Estimates, from a fitted model

compound | ML-estimated highest optical mode frequency [THz]
TaGeAs = 8.5
Al$_{0.89}$B$_{1.99}$Br$_{0.01}$ = 30
CaIr0.32Rh0.68O3 = 20
Tb$_{2}$Ti$_{3}$Nb$_{3}$Fe$_{3}$O$_{19}$ = 24
Nb$_{3}$N$_{5}$ = 24
CsZnN = 17
Ca$_{5}$Si$_{2}$P$_{4}$F$_{6}$ = 16
Ta$_{2}$Ge = 8.3
Na6Gd2Te3Cl24 = 9.2
TaNbN = 18
RuTaO$_{4}$ (I4$_{1}$md) = 24
K$_{0.02}$Rb$_{1.98}$PdC$_{2}$ = 57
Ti2TlSi3TaO13 = 34
SrY$_{2}$NiO$_{5}$ = 23
FeAsSe$_{3}$ (R-3) = 9.4
BaNi2Ge2 = 7.7
Bi$_{0.94}$Y$_{0.06}$VO$_{4}$ = 27
Li3PS3 = 17
ErGa$_{3}$B$_{4}$O$_{12}$ = 41
Al0.801Si0.089B2 (P6/mmm) = 30
tellurium disulfide = 11
SnSbRu = 7.1
Sm$_{4}$Ti$_{3}$O$_{12}$ = 23
Al$_{3}$Si$_{3}$N$_{7}$ = 30
CuO$_{4}$Sc$_{2}$ = 20
Co$_{0.16}$Cu$_{0.84}$Fe$_{2}$O$_{4}$ = 20
SrFeGeF = 9.7
RbAgCl$_{3}$ = 7.8
RbCdI3 = 4.6
cobalt(III) bromide = 8.3
CuSe$_{2}$F = 9.8
Sr$_{2}$Fe$_{0.33}$Ni$_{0.67}$TeO$_{6}$ = 23